Properties predicted by machine learning for real and hypothetical materials.

[ML-r²SCAN] Ni3Pb in contact with amorphous HfO2 (remark: a learned potential made the glass; this method failed a lab check): WF_eff = 4.16 eV
[ML-r2SCAN with HSE06 band edges] arsenopyrite iron arsenic sulfide, point defect N_S, at the chemical potential limit most favorable to the defect (remark: further charges may be stable): formation energy for EF in the middle of the band gap = 2.75 eV
[ML-HSE] YNbO4 (P21/c), (102) surface, from the bulk band edges: E_vac − E_VBM = 8.11 eV
[ML-r2SCAN+rVV10] Sn4S3Se (Cmmm): elastic shear modulus = 32.9 GPa
[ML-r2SCAN+rVV10] amorphous Ca27Ge7Te66 (remark: a learned potential made the glass): gravimetric density = 4.86 g/cm^3
[ML-r²SCAN] Mo4CrAs4 (C2): compression modulus = 138 GPa
[ML-r2SCAN+rVV10 with HSE06 band edges] rhombohedral KLaO2(10-14) covered by L12 NbIr3(110) (remark: this method failed a lab check): n-SBH = 1.56 eV
[ML-r²SCAN] hexagonal hafnium (P63/mmc, no. 194), dilute Sc impurity: enthalpy of dissolution of the solute from its elemental form = 0.02 eV
[ML-r2SCAN+rVV10] amorphous Se-Ge-As-In (27 at.% Ge, 22 at.% As and 13 at.% In, balance Se) (remark: a learned potential made the glass): E_form = -0.17 eV/atom
[ML-r²SCAN] Mg2Ni3Bi (P4/mmm): unscreened plasma frequency = 5.00 eV
[ML-r²SCAN] orthorhombic YGaTe3 (Cmc21, no. 36), 300 K: lattice thermal conductivity κ_pure of isotopically pure material = 2.57 W/mK
[ML-r2SCAN+rVV10 with HSE06 band edges] monolayer PtTe2 on AuAl2(111) (remark: this method failed a lab check): n-SBH = 0.79 eV
[ML-r²SCAN] hexagonal Al10Mn3Ge3 (P-62m, no. 189): elastic shear modulus = 59 GPa
[ML-r2SCAN+rVV10] orthorhombic tin selenide (Pnma, no. 62): predicted energy gap = 0.82 eV
[ML-r2SCAN+rVV10] orthorhombic ordered KBr0.25Cl0.75 (Cmmm, no. 65), point defect V_K[0], in the potassium-rich limit: formation energy = 5.46 eV
[ML-r2SCAN with HSE06 band edges] rhombohedral Ga19Sb15P4 (R3, no. 146), point defect V_Ga (remark: further charges may be stable): ε(+/0) − Ev = 0.04 eV